Approximate values from a learned model for possibly hypothetical materials (not calculations).

Calculations on glassy 59.6ZrO₂–24.2Al₂O₃–16.1HfO₂ (mol%) with ML-r2SCAN+rVV10 (remark: a learned potential made the glass) yield a ρ of 5.36 g cm⁻³. With ML-HSE06, on the structure from r2SCAN, we obtain for Ti₂LuTlO₆ [Pmc2₁] an ion-clamped dielectric constant from the HSE06 hybrid functional of 5.37. With ML-r2SCAN, we obtain for Co₁₂FeU₃ [Im3̄m] a predicted energy band gap of 0.00 eV. With an ML model of a dielectric-dependent hybrid with spin–orbit coupling, we obtain for the BaTiO₃/LaLuO₃ interface, strained to NaTa₀.₅Nb₀.₅O₃ (001) (remark: this method failed a lab check) a barrier height for holes going from BaTiO₃ to LaLuO₃ of -0.30 eV. With ML-r2SCAN, we obtain for a (100) slab of Co₂Ti₂YGd₃O₁₂ [Amm2] a surface formation energy of 1.24 J m⁻². Calculations on Mg₂As₂O₇ [C2/m] with ML-r2SCAN yield a static εr of 10.1. Calculations on Hg₂MgRb₂Te₄ [Pnma] with ML-r2SCAN+rVV10 yield an elastic shear modulus of 9.0 GPa. With ML-r2SCAN+rVV10, we obtain for the TiC(100)/1L SnSe₂ junction an unrelaxed work of separation W_sep of 0.62 J m⁻². Calculations on a cubic SrN₂O₆(111)/t-ZrO₂(101) junction, fit 2 with ML-r2SCAN+rVV10 with HSE06 band edges yield a barrier height for holes going from SrN₂O₆ to ZrO₂ of -1.46 eV. Calculations on a V_{Te} (q = 0) center in HfNa₂Te₃ [C2/m] (Te-rich) with ML-r2SCAN yield an energy of formation of 3.58 eV. With ML-r2SCAN+rVV10 with HSE06 band edges, we obtain for a Se_{Sn} center in SnZn₂Se₄ [I4̄] (remark: further charges may be stable) a (+1/0) thermodynamic transition level above the valence band edge of 0.42 eV. Calculations on a cubic GaP(110)/cubic InP(110) junction with ML-r2SCAN+rVV10 with HSE06 band edges yield a barrier height for holes going from GaP to InP of 0.04 eV.